Output of a DFT surrogate for materials that may not exist (not first-principles results):

largely disordered LuW on amorphous HfO2 | ML-r2SCAN (remark: a learned potential made the glass; this method failed a lab check) | effective gate work function φm,eff: 3.4 eV